## Lu3MnO7 (space group Amm2, No. 38)
ML-r2SCAN results
hole mass: 3.4 m_e

## Pd (001)–TaB (101) interface
ML-r2SCAN+rVV10 results
remark: this method failed a lab check
work of separation: 4.56 J/m²